Approximate values: calculated results with some random noise added.

With exchange and correlation described by approximate r2SCAN+rVV10 with HSE06 band edges, the valence band lineup (CaGeN2 measured from AlP) for chalcopyrite CaGeN2(001) on top of cubic AlP(100) is about -1.47 eV.
The valence band lineup (TeO3 measured from CdZnTe2) obtained with approximate r2SCAN+rVV10 with HSE06 band edges for β-TeO3(11-20) on top of tetragonal CdZnTe2(100) [zincblende (110)] is about -2.17 eV.
When cubic MgSe(100) on top of hexagonal ZnO(11-20) is treated with approximate r2SCAN+rVV10 with HSE06 band edges, the valence band lineup (MgSe measured from ZnO) is 0.82 eV.
Note that the approximate r2SCAN+rVV10 with HSE06 band edges valence band lineup (SiSe2 measured from InN) for orthorhombic SiSe2(010) on top of hexagonal InN(11-20) is about -0.87 eV.
At the approximate r2SCAN+rVV10 with HSE06 band edges level, the valence band lineup (Bi2Te2S measured from HfZrO4) for rhombohedral Bi2Te2S(0001) on top of monoclinic HfZrO4(001) [ferroelectric hafnia (100)] is about 2.7 eV.
Note that the approximate r2SCAN+rVV10 with HSE06 band edges valence band lineup (CaO2 measured from LuTaO4) for I4/mmm CaO2(001) on P2/c LuTaO4(11-1) is 0.2 eV.
Evaluating the valence band lineup (CuAlO2 measured from BaTiO3) for hexagonal CuAlO2(10-10) on top of orthorhombic BaTiO3(100) with approximate r2SCAN+rVV10 with HSE06 band edges gives 1.61 eV.
